Crystal, Space group, System, Method, Remark, Result
amorphous Ge29As12S59, -, -, ML-r2SCAN+D3, a learned potential made the glass, formation energy per atom -0.21 eV per atom
TiS2, P-3m1, "Ti-site Zn, growth conditions giving the lowest defect formation energy", ML-r2SCAN+rVV10 with HSE06 band edges, further charges may be stable, defect formation energy with E_F halfway between the VBM and CBM 1.55 eV
U4Mn3Mo5W5O3, P4/mnc, -, ML-r2SCAN, -, formation enthalpy -0.66 eV per atom
YTa(PO4)2(SO4), Cc, (010) face, ML-r2SCAN, -, ionization energy 7.83 eV
W3MoSe6S2, P3m1, -, ML-r2SCAN+rVV10, without LO-TO splitting, highest phonon wavenumber at q = 0 (without LO–TO splitting) 424 1/cm
NaCr2AgCl8, C2/c, -, ML-r2SCAN+U+rVV10, -, hole effective mass m_h* 5.9 m₀
amorphous Ge63As7Si9Se21, -, -, ML-r2SCAN+D3, a learned potential made the glass, estimated gap without tail states 1.31 eV
Tb2O2Te(102) with a LiBr(100) overlayer, -, -, ML-r2SCAN+rVV10, this method failed a lab check, work of interfacial separation 0.72 J m⁻²
BaRh4Sb2O12, I4/m, -, ML-r2SCAN, -, mean linear CTE at room temperature 5.7 10⁻⁶/K
GaF3(0001)/GdTaO4(001) interface, -, -, ML-r2SCAN+rVV10 with HSE06 band edges, 4f levels left out, valence band offset (film relative to the substrate) -2.94 eV
C17H22N2O2, P21/m, at 300 K, ML-r2SCAN, -, isotopically pure lattice thermal conductivity 1.45 W/m·K
Y2ScO3(OH)Se, R-3m, -, ML-r2SCAN+rVV10, -, m_e* 1.15 m₀
KTa0.5Sb0.5O3/SrSn0.25Ti0.75O3 heterojunction (substrate: Ba0.5Sr0.5TiO3(001)), -, -, an ML model of a dielectric-dependent hybrid + spin-orbit coupling, this method failed a lab check, valence band offset (first layer relative to the second layer) -0.59 eV
BaCuSn2, Cmmm, -, ML-r2SCAN, without LO-TO splitting, highest phonon wavenumber at q = 0 (without LO–TO splitting) 184 1/cm
"Cmcm KCuO2(110) on P42/mnm SnO2(100), fit 2", -, -, ML-r2SCAN+rVV10 with HSE06 band edges, -, valence band offset (film relative to the substrate) 1.74 eV
In0.25Ga0.75P0.3125Sb0.6875/AlAs on GaSb(001), -, -, ML-HSE06 + spin-orbit coupling, this method failed a lab check, conduction band offset (second layer relative to the first layer) 0.14 eV